Estimated by a model fitted to DFT

{"compound": "P-3m1 CaMg2N2(10-11) on P63/mmc BN(0001)", "method": "ML-estimated r²SCAN+rVV10", "ideal work of separation [J/m2]": 0.3}
{"compound": "C222_1 BaNb2O6(001) with a R-3m Ba3Nb2O8(01-12) overlayer", "method": "ML-estimated r²SCAN+rVV10", "ideal work of separation [J/m2]": 1.7}
{"compound": "Fm-3m HgF2(111) with a Pmn2_1 Cu2HgSiSe4(010) overlayer", "method": "ML-estimated r²SCAN+rVV10", "ideal work of separation [J/m2]": 0.7}
{"compound": "F-43m CdTe(111)B with a P-31m Ta2N(0001) overlayer", "method": "ML-estimated r²SCAN+rVV10", "remark": "this method failed a lab check: work of separation", "ideal work of separation [J/m2]": 2.6}
{"compound": "Fm-3m Ag(110) on Pm-3n Mo3Ga(111)", "method": "ML-estimated r²SCAN+rVV10", "ideal work of separation [J/m2]": 2.9}
{"compound": "niobium monoxide-structured NbO(110) covered by Al3Sc(111)", "method": "ML-estimated r²SCAN+rVV10", "remark": "this method has passed no lab check, and failed one on pairs that react", "ideal work of separation [J/m2]": 2.8}
{"compound": "Pm-3m ScPd3(110) on P4/nmm Ta2Se(001)", "method": "ML-estimated r²SCAN+rVV10", "ideal work of separation [J/m2]": 1.5}
{"compound": "rock salt-structured LiCl(110) covered by Cu3Au(111)", "method": "ML-estimated r²SCAN+rVV10", "remark": "this method failed a lab check: a work of adhesion's change between two substrates", "ideal work of separation [J/m2]": 0.4}
{"compound": "Pnma CaH2(001) with a Fdd2 Ba3P4(010) overlayer", "method": "ML-estimated r²SCAN+rVV10", "ideal work of separation [J/m2]": 0.7}
{"compound": "Pm-3m TiIr3(111) with a Fd-3m LaRu2(111) overlayer", "method": "ML-estimated r²SCAN+rVV10", "ideal work of separation [J/m2]": 3.8}
{"compound": "P4/mmm MnIr(101) with a C2/m Nb6C5(11-1) overlayer", "method": "ML-estimated r²SCAN+rVV10", "ideal work of separation [J/m2]": 3.4}
{"compound": "B-type pentoxide-structured Ta2O5(111) covered by La(111)", "method": "ML-estimated r²SCAN+rVV10", "remark": "this method failed a lab check: a work of adhesion's change between two substrates", "ideal work of separation [J/m2]": 2}
{"compound": "Pm-3m TbMg(100) with a Fd-3m YPt2(111) overlayer", "method": "ML-estimated r²SCAN+rVV10", "ideal work of separation [J/m2]": 3.5}
{"compound": "In2O3(0001) (corundum type) covered by NiAl(110)", "method": "ML-estimated r²SCAN+rVV10", "remark": "this method failed a lab check: a work of adhesion's change between two substrates", "ideal work of separation [J/m2]": 2.1}
{"compound": "Pbcn AlTaO4(010) with an I-43d Bi4Si3O12(100) overlayer", "method": "ML-estimated r²SCAN+rVV10", "ideal work of separation [J/m2]": 1.3}
{"compound": "Cmc2_1 SrBi2Ta2O9(100) with an Ibam SiS2(110) overlayer", "method": "ML-estimated r²SCAN+rVV10", "ideal work of separation [J/m2]": 0.2}
{"compound": "Im-3m Ta(100) on P-6m2 MoP(0001)", "method": "ML-estimated r²SCAN+rVV10", "ideal work of separation [J/m2]": 5.1}
{"compound": "R-3m PdCoO2(0001) with a P-3m1 SiTe2(10-10) overlayer", "method": "ML-estimated r²SCAN+rVV10", "ideal work of separation [J/m2]": 2.7}
{"compound": "R-3m RbLuSe2(11-20) with a P6_3/mmc PdTe(10-11) overlayer", "method": "ML-estimated r²SCAN+rVV10", "remark": "this method failed a lab check: work of separation", "ideal work of separation [J/m2]": 0.8}
{"compound": "I4/mcm Ni2B(101) with a Fd-3m SrPd2(100) overlayer", "method": "ML-estimated r²SCAN+rVV10", "ideal work of separation [J/m2]": 2.8}
{"compound": "N-terminated antiperovskite-structured Ti3AlN(111) covered by Sc(0001)", "method": "ML-estimated r²SCAN+rVV10", "remark": "this method has passed no lab check, and failed one on pairs that react", "ideal work of separation [J/m2]": 3.8}
{"compound": "P6_3/mmc Tb(10-11) with a C2/m CuAl(001) overlayer", "method": "ML-estimated r²SCAN+rVV10", "ideal work of separation [J/m2]": 3.1}
{"compound": "SiC(110) (zinc blende type) covered by Ni(111)", "method": "ML-estimated r²SCAN+rVV10", "remark": "this method failed its lab check", "ideal work of separation [J/m2]": 3.7}
{"compound": "I4/mmm RbAgO(110) with a P2_1/c MoO2(100) overlayer", "method": "ML-estimated r²SCAN+rVV10", "remark": "this method failed a lab check: work of separation", "ideal work of separation [J/m2]": 1.1}
{"compound": "Pm-3m YPd3(100) on I41/a BaWO4(001)", "method": "ML-estimated r²SCAN+rVV10", "remark": "this method failed a lab check: work of separation", "ideal work of separation [J/m2]": 1.2}
{"compound": "Pmc2_1 AlInN2(100) [wurtzite (11-20)] with a Fm-3m Cu(100) overlayer", "method": "ML-estimated r²SCAN+rVV10", "remark": "this method failed a lab check: work of separation", "ideal work of separation [J/m2]": 2}
{"compound": "Fm-3m NaCl(100) with a Fd-3m YRh2(100) overlayer", "method": "ML-estimated r²SCAN+rVV10", "remark": "this method failed a lab check: work of separation", "ideal work of separation [J/m2]": 0.6}
{"compound": "Fm-3m Cu(110) with a P6_3/mmc Be(10-10) overlayer", "method": "ML-estimated r²SCAN+rVV10", "ideal work of separation [J/m2]": 3.3}
{"compound": "Cmc21 Si2N2O(110) on P63/mmc LiO(0001)", "method": "ML-estimated r²SCAN+rVV10", "ideal work of separation [J/m2]": 1.8}
{"compound": "P63mc MoN(11-20) on Pm-3m CuAu3(110)", "method": "ML-estimated r²SCAN+rVV10", "ideal work of separation [J/m2]": 2.7}
{"compound": "Fd-3m Ag2MoO4(110) with a P-6m2 MoP(10-10) overlayer", "method": "ML-estimated r²SCAN+rVV10", "remark": "this method failed a lab check: work of separation", "ideal work of separation [J/m2]": 1.4}
{"compound": "I-42d CuBSe2(103) with a P6/mmm NbAu2(10-10) overlayer", "method": "ML-estimated r²SCAN+rVV10", "remark": "this method failed a lab check: work of separation", "ideal work of separation [J/m2]": 2.5}